crystal  method  free energy of segregation to grain boundaries [eV]
Co(Zr) alloy at 800 K  ML-r²SCAN  -0.97
Ru in Al at 700 K  ML-r²SCAN  -0.48
Ni(Sr) alloy at 600 K  ML-r²SCAN  -2.19
Ga in hcp Co at 600 K  ML-r²SCAN  -0.17